ML-r2SCAN+rVV10 with HSE06 band edges gives hexagonal Ti (10-10) on tetragonal BiOI (001) (remark: this method failed a lab check) an electron barrier of -0.51 eV.
ML-r2SCAN+rVV10 with HSE06 band edges gives hexagonal HfB2 (0001) on tetragonal CuAlS2 (110) (remark: this method failed a lab check) an electron barrier of 1.10 eV.
ML-r2SCAN+rVV10 with HSE06 band edges gives Im-3m Ir3Ge7(100) on P-3m1 CaZn2As2(0001) (remark: this method failed a lab check) an electron barrier of 0.87 eV.
ML-r2SCAN+rVV10 with HSE06 band edges predicts that Pm-3m FeRh(100) on I-4 BPO4(100) (remark: this method failed a lab check) has an electron barrier of 3.15 eV.
ML-r2SCAN+rVV10 with HSE06 band edges gives L12 NbIr3 (100) on monoclinic Sb2AsS2 (20-1) (remark: this method failed a lab check) an electron barrier of 0.35 eV.
ML-r2SCAN+rVV10 with HSE06 band edges predicts that cubic YSe (100) on tetragonal Bi2OS2 (001) (remark: this method failed a lab check) has an electron barrier of -0.65 eV.
ML-r2SCAN+rVV10 with HSE06 band edges predicts that tetragonal Hf2Si (101) on cubic SrS (100) (remark: this method failed a lab check) has an electron barrier of 0.39 eV.
ML-r2SCAN+rVV10 with HSE06 band edges predicts that bcc W (110) on hexagonal AlN (10-10), lattice match 2 (remark: this method failed a lab check) has an electron barrier of 2.69 eV.
ML-r2SCAN+rVV10 with HSE06 band edges gives tetragonal NbP (001) on cubic Li2S (111) (remark: this method failed a lab check) an electron barrier of 0.72 eV.
ML-r2SCAN+rVV10 with HSE06 band edges gives cubic TiC (100) on α-CdP2 (100) (remark: this method failed a lab check) an electron barrier of 1.32 eV.
ML-r2SCAN+rVV10 with HSE06 band edges gives L12 ThRh3 (110) on orthorhombic La4O4Se3 (100) (remark: this method failed a lab check) an electron barrier of 0.63 eV.
ML-r2SCAN+rVV10 with HSE06 band edges predicts that Fm-3m ZrN(100) on Fd-3m Ge(111), fit 2 (remark: this method failed a lab check) has an electron barrier of 0.89 eV.
ML-r2SCAN+rVV10 with HSE06 band edges gives orthorhombic W2C (101) on hexagonal BN (0001) (remark: this method failed a lab check) an electron barrier of 2.10 eV.
ML-r2SCAN+rVV10 with HSE06 band edges gives rutile RuO2 (100) on rhombohedral Ga2O3 (0001) (remark: this method failed a lab check) an electron barrier of 2.79 eV.
ML-r2SCAN+rVV10 with HSE06 band edges predicts that cubic Fe (100) on orthorhombic Ta3N5 (001) (remark: this method failed a lab check) has an electron barrier of 0.21 eV.
ML-r2SCAN+rVV10 with HSE06 band edges gives hexagonal Co (0001) on rhombohedral LiTaO3 (11-20) (remark: this method failed a lab check) an electron barrier of 1.29 eV.
ML-r2SCAN+rVV10 with HSE06 band edges gives hexagonal MoC (10-10) on half-Heusler HoNiSb (100) (remark: this method failed a lab check; 4f levels left out) an electron barrier of 0.23 eV.
ML-r2SCAN+rVV10 with HSE06 band edges gives hexagonal Ta2AlC (0001) on orthorhombic SrHfO3 (100) (remark: this method failed a lab check) an electron barrier of 1.26 eV.
ML-r2SCAN+rVV10 with HSE06 band edges gives P63/mmc Be(0001) on I-42d ZnSnP2(100) (remark: this method failed a lab check) an electron barrier of 0.91 eV.
ML-r2SCAN+rVV10 with HSE06 band edges gives fcc Pb (100) on cubic CaS (100) (remark: this method failed a lab check) an electron barrier of 1.19 eV.
ML-r2SCAN+rVV10 with HSE06 band edges gives cubic CoSi2 (110) on cubic ZnSe (110) (remark: this method failed a lab check) an electron barrier of 0.69 eV.
ML-r2SCAN+rVV10 with HSE06 band edges predicts that hexagonal Hf2S (0001) on fergusonite GdNbO4 (010) (remark: this method failed a lab check; 4f levels left out) has an electron barrier of 0.77 eV.
ML-r2SCAN+rVV10 with HSE06 band edges gives CsCl-type SmRh (100) on zinc-blende BeTe (110) (remark: this method failed a lab check; 4f levels left out) an electron barrier of 1.32 eV.
ML-r2SCAN+rVV10 with HSE06 band edges predicts that rhombohedral Bi4Se3 (0001) on cubic antiperovskite Ca3PN (110) (remark: this method failed a lab check) has an electron barrier of 1.65 eV.